Task: estimate the ML-r2SCAN+rVV10 result for C2/c YNbO4(010) on R-3 MnTiTe3(0001) (remark: this method failed a lab check).
Answer: ideal work of separation (W_sep) 0.4 J/m2

Task: estimate the ML-r2SCAN with HSE06 band edges result for Mg on Na's site in NaPbB5O9 (P21/c) (remark: further charges may be stable).
Answer: E(+/0) - E_VBM 4.5 eV

Task: estimate the ML-HSE06 on a learned potential's paths result for oxygen vacancy migration in Zn₂SnO₄ (Imma) (ion charge: -2, path: the easiest).
Answer: activation barrier for hopping 1.1 eV

Task: estimate the ML-DFT-r2SCAN result for La₆TlIn₃Te₁₅O₄₄ (I4̄).
Answer: electronic part of the relative permittivity at the r²SCAN level 4.4

Q: What does ML-DFT-r2SCAN give for Li₃LaAgSCl₄F (Pbca)?
A: The electronic part of the relative permittivity at the r²SCAN level is 3.5.

Q: What does ML-DFT-r2SCAN give for the crystalline Ti₃TaC₄/a-ZrO₂ interface, with 2 O/nm² at the interface (remark: a learned potential made the glass; this method failed a lab check)?
A: The EWF is 4.0 eV.

Task: estimate the ML-r2SCAN+rVV10 result for a-P-H-Si (36 at.% H and 26 at.% Si, balance P, 2.087 g/cm3) (remark: a learned potential made the glass).
Answer: modulus of elasticity in tension 56 GPa

Q: What does ML-DFT-r2SCAN give for SrMg₂Sc₁₄Pd (C2/m)?
A: The intraband plasma frequency is 1.3 eV.